{"compound": "Mg2PdBi2", "space_group": "Ibam", "method": "ML-DFT (r2SCAN)", "C_abs/V of a small sphere in water (400–700 nm) [μm²/μm³]": 17.3}
{"compound": "PdCo₂Fe", "space_group": "I4̄m2", "method": "ML-DFT (r2SCAN)", "C_abs/V of a small sphere in water (400–700 nm) [μm²/μm³]": 13.7}